Surrogate-model predictions

rhombohedral SrNiF6(11-20)/cubic CeO2(111) interface by ML-estimated r2SCAN+rVV10 => work of separation 1 J/m²